Task: estimate the ML-r2SCAN+rVV10 with HSE06 band edges result for I4mm Pb2ZrTiO6(100) [perovskite (110)] on F-43m VFeSb(100).
Answer: VBM of the film relative to the substrate -1.93 eV

Task: estimate the ML-r2SCAN result for a neutral v_Bi center in TiBiYO6 [P312] (Bi-rich conditions).
Answer: E_f 8.19 eV

Task: estimate the ML-r2SCAN result for Ba3MgO4 [Pmc21].
Answer: electronic dielectric constant 3.78

Q: What does ML-r2SCAN+rVV10 give for the (010) surface of Li2Ge2Sb5 [Pna21] (from the bulk band edges)?
A: The ionization potential is 4.47 eV.

Task: estimate the ML-r2SCAN+rVV10 with HSE06 band edges result for sodium lutetium sulfide (0001) [R-3m] deposited on bismuth vanadate (010) [C2/c].
Answer: VBM of the film relative to the substrate 2.68 eV

Q: What does ML-r2SCAN give for Si27.6Y7.4La3.9O39.1N22 glass (remark: a learned potential made the glass)?
A: The formation energy per atom is -2.44 eV/atom.

Q: What does ML-r2SCAN give for the (131) facet of Pd8Ge2Sb [C2/m]?
A: The E_vac − EF is 4.77 eV.

Q: What does ML-r2SCAN+rVV10 give for thallium(0001)/ZrO2-terminated cubic perovskite-type barium zirconate (001) (remark: this method failed a lab check)?
A: The work of separation (WoS) is 0.59 J/m2.